Rough figures, taken from calculations and perturbed at random.

As for B on Si's site next to interstitial O in β-Si3N4 (P63/m) (remark: B_Si–O_i can rearrange into a lower defect), the metastable (2-/-) charge transition level above the VBM with approximate DFT-HSE06 comes out at about 4.27 eV.
[approximate DFT-r2SCAN] The metastable (+/2+) charge transition level above the VBM for a Si antisite on the N site neighboring Al substituting for Si (Si(N)–Al(Si)) in beta-Si3N4 (P63/m, hexagonal) is 1.12 eV.
The approximate DFT-HSE06 prediction for the metastable (0/+) charge transition level above the VBM of P substituting for Si neighboring As substituting for Si (P(Si)–As(Si)) in α-quartz SiO2 (remark: the host may rearrange around As_Si–P_Si(0)) is 3.6 eV.
The approximate DFT-r2SCAN functional places the metastable (0/+) charge transition level above the VBM for Al substituting for Ge neighboring Al substituting for Ge (Al(Ge)–Al(Ge)) in alpha-quartz GeO2 (remark: the host may rearrange around Al_Ge–Al_Ge(+1); a lower state of Al_Ge–Al_Ge(+1) may be missing; the host may rearrange around Al_Ge–Al_Ge(0)) at 0.42 eV.
Using approximate DFT-r2SCAN, we find that the metastable (2+/3+) charge transition level above the VBM for a N vacancy defect (Vac(N)) in β-Si3N4 is 0.98 eV.
The metastable (+/2+) charge transition level above the VBM for C on O's site next to interstitial H in monoclinic HfO2 (P21/c), according to approximate DFT-HSE06, is about 2.53 eV.
We report the approximate DFT-r2SCAN metastable (+/2+) charge transition level above the VBM for Zr substituting for Y neighboring Ge substituting for Y (Zr(Y)–Ge(Y)) in cubic Y2O3 (Ia-3, cubic) as about 2.53 eV.
Our approximate DFT-HSE06 estimate of the metastable (0/+) charge transition level above the VBM for Zr substituting for In neighboring N substituting for O (Zr(In)–N(O)) in bixbyite In2O3 (Ia-3, cubic) is about 2.2 eV.
For Nb substituting for Ti neighboring Mg substituting for Ti (Nb(Ti)–Mg(Ti)) in anatase (TiO2), the metastable (-/0) charge transition level above the VBM at the approximate DFT-HSE06 level of theory is about 0.99 eV.
The predicted metastable (4-/3-) charge transition level above the VBM for an O interstitial neighboring C substituting for Si (O(i)–C(Si)) in β-Si3N4 (remark: C_Si–O_i(-4) can rearrange into a lower defect; some electrons of C_Si–O_i(-4) may be the host's own; C_Si–O_i(-4) may not be converged; C_Si–O_i can rearrange into a lower defect), using approximate DFT-r2SCAN, is 4.1 eV.
The predicted metastable (2-/-) charge transition level above the VBM for a H interstitial neighboring a N vacancy defect (H(i)–Vac(N)) in beta-Si3N4 (P63/m, hexagonal), using approximate DFT-r2SCAN, is 3.13 eV.
The value we adopt for the approximate DFT-HSE06 metastable (2-/-) charge transition level above the VBM of Y substituting for Zr neighboring Ta substituting for Hf (Y(Zr)–Ta(Hf)) in ordered Hf0.5Zr0.5O2 (Pc, monoclinic, modeled as an ordered alloy) is 5.5 eV.
Estimated metastable (2-/-) charge transition level above the VBM for Ti substituting for Hf neighboring Mg substituting for Hf (Ti(Hf)–Mg(Hf)) in m-HfO2 (approximate DFT-HSE06): 1.2 eV.
For reference, the approximate DFT-r2SCAN metastable (2-/-) charge transition level above the VBM for Ba substituting for Hf neighboring Ba substituting for Hf (Ba(Hf)–Ba(Hf)) in monoclinic HfO2 (remark: Ba_Hf–Ba_Hf(-2) has rearranged away from the named sites) is about 0.6 eV.
Turning to Y on Zr's site next to a vacancy of O in ZrSiO4 (I41/amd), the approximate DFT-r2SCAN metastable (0/+) charge transition level above the VBM amounts to 2.9 eV.
The approximate DFT-r2SCAN metastable (0/+) charge transition level above the VBM for Ti on Hf's site next to a vacancy of Hf in HfO2 (Pca21) (remark: the host may rearrange around Ti_Hf–v_Hf(0); Ti_Hf–v_Hf can rearrange into a lower defect) is about -0.60 eV.
